Values estimated by a neural network for possibly hypothetical materials (not simulated directly):

At the ML-DFT (r2SCAN) level, silicon magnesium oxynitride glass (Mg/(Si+Mg) = 0.32, N/(N+O) = 0.49) (remark: a learned potential made the glass) shows a static relative permittivity of 8.3. At the ML-DFT (r2SCAN) level, amorphous La46Ti37Hf17 oxide (remark: a learned potential made the glass) shows a static relative permittivity of 23.6. According to ML-DFT (r2SCAN), Ti₀.₄₂Si₀.₂₇B₀.₂₄Zr₀.₀₇O₁.₈₈ glass (remark: a learned potential made the glass) has a static relative permittivity of 10.2. According to ML-DFT (r2SCAN), boron aluminum silicon oxynitride glass (Al/(B+Al+Si) = 0.31, Si/(B+Al+Si) = 0.26, N/(N+O) = 0.44) (remark: a learned potential made the glass) has a static relative permittivity of 6.41. According to ML-DFT (r2SCAN), Sn₀.₁₄Te₀.₂₂S₀.₆₄ glass (remark: a learned potential made the glass) has a static relative permittivity of 14.0. According to ML-DFT (r2SCAN), Nb₀.₅₃Bi₀.₄₇O₂.₀₃ glass (remark: a learned potential made the glass) has a static relative permittivity of 28.7. According to ML-DFT (r2SCAN), amorphous Al55In36Ge9 oxide (remark: a learned potential made the glass) has a static relative permittivity of 11.2. At the ML-DFT (r2SCAN) level, lanthanum tungsten oxynitride glass (W/(La+W) = 0.29, N/(N+O) = 0.34) (remark: a learned potential made the glass) shows a static relative permittivity of 23.1. At the ML-DFT (r2SCAN) level, amorphous Ta60Si26Hf14 oxide (remark: a learned potential made the glass) shows a static relative permittivity of 12.6. At the ML-DFT (r2SCAN) level, Ga₀.₂₉Ge₀.₀₉As₀.₂₄Te₀.₃₈ glass (remark: a learned potential made the glass) shows a static relative permittivity of 17.6. At the ML-DFT (r2SCAN) level, amorphous In73Zn12Sn9S6 oxide (remark: a learned potential made the glass) shows a static relative permittivity of 15.3. At the ML-DFT (r2SCAN) level, Zr₀.₅₃Ti₀.₂₄Si₀.₂₃O₂ glass (remark: a learned potential made the glass) shows a static relative permittivity of 17.7.